Learned estimates of DFT results for materials that may not exist

## amorphous 43.3In$_{2}$O$_{3}$·23.3Ga$_{2}$O$_{3}$·33.3WO$_{3}$
ML-r²SCAN results
remark: a learned potential made the glass
DC dielectric constant: 14.5

## amorphous Si$_{12}$As$_{46}$Sb$_{13}$Se$_{29}$
ML-r²SCAN results
remark: a learned potential made the glass
DC dielectric constant: 14.1

## amorphous Ge$_{5}$As$_{16}$Te$_{72}$Se$_{7}$
ML-r²SCAN+D3 results
remark: a learned potential made the glass
ΔE$_{form}$: 0.10 eV per atom

## tantalum oxyphosphate [No. 19], $\mathrm{O_{P}}$
ML-HSE06 results
remark: further charges may be stable
(0/+) charge transition level above the VBM: 2.02 eV

## Mg$_{8}$Cd$_{3}$SnS$_{12}$ [No. 1], $\mathrm{Vac_{Sn}}$
ML-HSE06 results
remark: further charges may be stable
(-/0) charge transition level above the VBM: 0.85 eV

## P21/m TiS3(001) on C2/c Li3TaO4(001)
ML-r²SCAN+rVV10 with HSE06 band edges results
valence-band edge of TiS$_{3}$ above that of Li$_{3}$TaO$_{4}$: 1.63 eV

## TaMo2 [I41/acd]
an ML model of the bands' velocities (r²SCAN, with PBEsol's spin-orbit correction) results
r2SCAN plasma frequency: 6.66 eV

## Ni(001)/HfC(110) stack
ML-r²SCAN+rVV10 results
remark: this method failed a lab check
work of separation: 4.70 J m⁻²

## Gd$_{5}$Y$_{11}$Se$_{24}$ [No. 5]
ML-HSE06 results
predicted bandgap energy: 2.18 eV

## amorphous Fe35B29Co29Ta7
ML-r²SCAN results
remark: a learned potential made the glass
ρ: 8.71 g/cc

## amorphous 90TiO$_{2}$·10HfO$_{2}$
ML-r²SCAN+rVV10 results
remark: a learned potential made the glass
per-atom formation energy: -3.35 eV per atom

## hexagonal ScB$_{2}$(10$\bar{1}$1)/orthorhombic TiSi(001)
ML-r²SCAN+rVV10 results
remark: this method failed a lab check
work of separation: 2.77 J m⁻²

## bcc Ta(110) on cubic NaF(100)
ML-r²SCAN+rVV10 with HSE06 band edges results
remark: this method failed a lab check
E$_{c}$ − E$_{F}$ at the interface: 2.13 eV

## GaAsP (P fraction 0.25)/InAsP (P fraction 0.75) on a (001) GaAs substrate
ML-HSE06 with spin–orbit coupling results
remark: this method failed a lab check
valence-band edge of GaAs$_{0.75}$P$_{0.25}$ above that of InAs$_{0.25}$P$_{0.75}$: 0.02 eV

## AsBTe$_{3}$ [No. 162]
ML-HSE06 results
formation enthalpy: 0.10 eV per atom

## BiOCl monolayer supported on TaN(100)
ML-r²SCAN+rVV10 with HSE06 band edges results
remark: this method failed a lab check
E$_{c}$ − E$_{F}$ at the interface: -0.64 eV